Estimates, from a fitted model

Columns: ML-estimated θ_D [kelvin]; ML-estimated indentation hardness [GPa]; ML-estimated modulus of elasticity [GPa]; ML-estimated thermal conductivity [W/(m K)]
YbFe₂Pb, 216, 3.28, 100, 7.6
KGe₄, 272, 3.06, 63, 18.0
As₀.₉₉Bi₀.₀₁, 273, 1.23, 77, 12.4
HfMn₂Al₄, 452, 8.1, 200, 14.7
RbSc3Se5, 243, 2.70, 64, 1.87
Yb₂Fe₀.₈Ru₀.₂H₆, 365, 4.56, 100, 3.32
Sr8Ga21.6Si24.4 (Pm-3n), 365, 6.1, 100, 4.78
CaZr₃AgBr₃N₄, 272, 5.4, 79, 2.72
Tb₃Ir₂₉Si₄B₁₀, 315, 11.9, 280, 11.2
Sr₂CuSe₀.₅W₀.₅O₆, 382, 6.7, 130, 1.98
Nb₅Si₂In, 413, 10.7, 250, 16.6
Lu₀.₅₆Sc₀.₄₄MnGe (Pnma), 328, 5.6, 150, 2.73
Na2CoI4, 122, 0.75, 14, 0.77
TaFe₃SnAu₂, 247, 4.88, 150, 7.7
Fe₂IrS, 297, 5.1, 170, 7.5
GaSnSe₃, 187, 1.91, 41, 1.20
Cd₂Mn₂O₇ (Fd3̄m), 451, 8.8, 170, 3.30
Yb₀.₈Y₀.₂AgH₈N₄, 314, 2.48, 42, 2.39
CrSeBr, 213, 2.07, 41, 3.70
GdMn4B (P6/mmm), 418, 8.7, 190, 6.2
Re₂Ge₃Mo₃, 362, 8.5, 280, 10.1
CuTc₂B₃, 583, 14.9, 340, 25.5
ScGa₄Ni₂, 378, 6.2, 160, 28.5
LaAu2Sb2 (P4/nmm), 189, 2.44, 70, 15.0